Estimates, from a fitted model

Columns: ML-estimated band gap [eV]; ML-estimated highest phonon frequency [cm⁻¹]
cubic Cu₆Te₅PCl (F4̄3m, No. 216) is 1.16 350
HSeB is 3.62 3200
SiAg is 0.78 370
Tl₅Hg₁.₈Cd₀.₂I₄Br₅ is 2.53 160
Ge₄O₇ is 4.65 920
LuAs2BiO8 is 3.75 890
SnPbS₂.₇Se₀.₃ is 1.18 310
P63cm LuScRu2O6 is 0.68 690
Ba₁.₇₁₄Eu₀.₀₅H₂.₅₂₉I is 2.76 860
Fe2Co3Sb3Se11 is 0.47 280
BaGa2O4 is 4.99 810
TlLaS3 is 2.01 360
cubic Cd₀.₈₇Zn₀.₁₃O (Fm3̄m, No. 225) is 2.58 400
CdAg2(ZrS3)2 is 1.62 360
ZnGaAlTe0.8Se3.2 is 2.60 360
KGeSb is 0.67 220